TiMgBa<sub>4</sub> (F-43m), Ba/Mg site exchange, charge: 0 | ML-DFT-r2SCAN | energy to exchange two nearby atoms 0.63 eV
amorphous As<sub>41</sub>Se<sub>59</sub> | ML-r2SCAN+D3 (remark: a learned potential made the glass) | predicted gap without tail states 1.69 eV